A fitted model's guesses (not first-principles results)

With ML-PBEsol with spin–orbit coupling, we obtain for Zr10Cu2Ni3Sb3As2 in P3m1 a ρ(300 K) of 123 μΩ·cm.

With ML-r2SCAN with HSE06 band edges, we obtain for a Ta2AlC/AlSb (110) Schottky contact (remark: this method failed a lab check) a Schottky barrier height for electrons of 0.7 eV.